Approximate values: calculated results with some random noise added.

For Se incorporated on the As sublattice at the AlAs-on-GaAs(001) interface (1.56×10¹⁴ per cm²), we find the approximate DFT-r2SCAN segregation energy (from the interior of AlAs) to be about 0.08 eV.
For a system consisting of B in place of Ge or Si at the interface of Si0.5Ge0.5 on Si(111) (1.95×10¹⁴ per cm²) (remark: the alloy is an ordered stand-in), the approximate DFT-HSE06 segregation energy (from the interior of Si) is about -0.32 eV.
Property: segregation energy (from the interior of Si0.75Ge0.25); system: Bi_Ge or Bi_Si at the interface between Si and the Si0.75Ge0.25(001) substrate (0.83×10¹⁴ per cm²) (remark: the alloy is an ordered stand-in); approximate DFT-r2SCAN value: about -0.03 eV.
With approximate DFT-HSE06, the segregation energy (from the interior of Ge) for H as an interstitial at the interface of Ge on Si(001) (1.69×10¹⁴ per cm²) is -0.28 eV.
